Neural-network predictions for possibly hypothetical materials (not calculations).

Within ML-r²SCAN, Al1 Ir2 La1 Pt4 (space group R$\bar{3}$m, rhombohedral) is found to have a daylight through a 10 nm film of 18.8 %.
O6 Sn2 Th1 (space group C2/m, monoclinic) was studied in ML-r²SCAN+SOC, where its conduction spin splitting coefficient α equals 0.0000 eV Å.